compound, theory, remark, electron barrier from the first layer into the second [eV]
"interface of KNb0.5Ta0.5O3 with Ag0.5K0.5NbO3, coherently strained to (001)-oriented Sr0.5Ca0.5SnO3", an ML model of a dielectric-dependent hybrid+SOC, this method failed a lab check, -0.24
"interface of β-AlGaO3 with β-Ga1.25Al0.75O3, coherently strained to (001)-oriented β-Al1.25Ga0.75O3", an ML model of a dielectric-dependent hybrid+SOC, this method failed a lab check, -0.30